{"formula": "NaGaSb2", "sg": "P21/c", "case": "N on Sb's site", "xc": "ML-r2SCAN with HSE06 band edges", "remark": "further charges may be stable", "acceptor ionization energy (0/-) [eV]": 0.8}
{"formula": "aluminum tantalate", "sg": "#109", "case": "S_O", "xc": "ML-r2SCAN with HSE06 band edges", "remark": "further charges may be stable", "transition level ε(+/0) measured from the VBM [eV]": 1.3}
{"formula": "SnAg2Sc", "sg": "#194", "xc": "ML-r²SCAN", "incompressibility [GPa]": 90}
{"formula": "Ti8C7", "sg": "P4332", "xc": "ML-r²SCAN", "predicted energy gap [eV]": 0.0}
{"formula": "Mn3Fe20Te3Ru3O40", "sg": "#150", "xc": "ML-r2SCAN+U and HSE06", "ε∞": 5.5}
{"formula": "Si(110) on a LuNiSb(110) substrate", "xc": "ML-r2SCAN+rVV10 with HSE06 band edges", "band offset VBM(Si) − VBM(LuNiSb) [eV]": -0.3}
{"formula": "junction between In0.3125Ga0.6875As0.75Sb0.25 and GaAsSb (Sb content 43.75%) (substrate: In0.875Al0.125As(001))", "xc": "ML-HSE06 + spin-orbit coupling", "remark": "this method failed a lab check", "band offset VBM(In0.3125Ga0.6875As0.75Sb0.25) − VBM(GaAs0.5625Sb0.4375) [eV]": -0.1}
{"formula": "TaW2Si", "sg": "Pmna", "case": "(001) surface", "xc": "ML-r²SCAN", "surface energy [J m⁻²]": 2.8}